Estimates from a network trained on simulations for possibly hypothetical materials (not first-principles results)

ML-r2SCAN predicts that tetragonal IrFe2Al4Mn3Sc (I41/a) has an unscreened plasma frequency of 1.97 eV.
ML-r2SCAN+D3 predicts that amorphous Si28Ge9S63 (remark: a learned potential made the glass) has an estimated energy gap excluding band tails of 2.70 eV.
ML-HSE06 predicts that monoclinic Ca2B3O8H4Br (P21/c) has an estimated band-gap energy of 6.81 eV.
ML-r2SCAN gives tetragonal Pd2TmSi2(112) (I4/mmm) a work function of 4.44 eV.
ML-r2SCAN+rVV10 gives a neutral W vacancy in LaPdW2 (P4/nmm) (W-rich) a defect formation energy of 2.20 eV.
ML-r2SCAN+rVV10 gives a W(110) coating on Al-terminated AlB2(0001) (remark: this method failed a lab check) an interfacial work of separation of 4.51 J/m^2.
ML-r2SCAN predicts that orthorhombic RuSnTiCaSe4 (Pmm2) has a B_0 of 66 GPa.
ML-r2SCAN+rVV10 predicts that trigonal Na4H2S (P321) has a conduction-band effective mass of 0.52 m_0.
ML-r2SCAN+rVV10 gives cubic TmMg(100) covered by monoclinic Co2Al9(001) (remark: this method failed a lab check) an interfacial work of separation of 2.98 J/m^2.
ML-r2SCAN predicts that the BaGe/CdS(10-10) interface has an interfacial energy of -1.58 J/m^2.
ML-r2SCAN gives CaPd2Au (R-3m) an unscreened plasma frequency of 3.88 eV.
ML-r2SCAN with HSE06 band edges gives a native O interstitial in monoclinic CdRb2O2 (Pm) (in the growth that favours it most) (remark: further charges may be stable) a defect formation enthalpy with the Fermi energy at midgap of 1.16 eV.
ML-r2SCAN+rVV10 with HSE06 band edges predicts that La substituting for Sc in monoclinic ScCuS2 (P2/m) (in the growth that favours it most) (remark: further charges may be stable) has a defect formation enthalpy with the Fermi energy at midgap of 1.03 eV.
ML-HSE06 + spin-orbit coupling predicts that a GaAs/Ga0.375In0.625As heterostructure, strained to AlAs0.45P0.55 (110) (remark: this method failed a lab check) has a valence band offset ΔE_v (positive if lower in In0.625Ga0.375As) of -0.28 eV.
ML-HSE06 gives orthorhombic BaP4Te2(210) (Pnma) (from the bulk band edges) an ionization energy of 5.12 eV.
ML-r2SCAN on a learned potential's paths gives diffusion of interstitial Y in monoclinic PdNi2Y8 (C2/m) (path: the easiest) a migration energy ΔE_m of 0.39 eV.
ML-r2SCAN+rVV10 gives the (0001) surface of LiTaSe2 (R3m) a γ_surf of 0.71 J/m^2.
ML-r2SCAN+rVV10 gives non-crystalline (SnO2)0.649(Al2O3)0.236(In2O3)0.115 (remark: a learned potential made the glass) a dens. of 5.71 g/cm³.
ML-r2SCAN+U gives monoclinic WInSrBaO6(100) (C2/c) (from the bulk band edges) an ionization energy of 3.72 eV.
ML-HSE06 predicts that cubic Ca15RaO16 (Im-3m) has an estimated band-gap energy of 4.89 eV.
ML-r2SCAN+U gives orthorhombic Cr2GeSeO8 (Cmmm) a B_0 of 233 GPa.
ML-r2SCAN+rVV10 gives orthorhombic Li3As9P2 (Pbcn) an estimated band-gap energy of 1.39 eV.
ML-r2SCAN gives a dilute Pt solute in cubic Ir (Fm-3m) a solution energy relative to the elemental solute of 0.26 eV.
ML-r2SCAN+rVV10 with HSE06 band edges gives the rhombohedral Ni3Se2(01-12)/tetragonal AgYTe2(100) interface (remark: this method failed a lab check) a Schottky barrier Φ_n of 0.88 eV.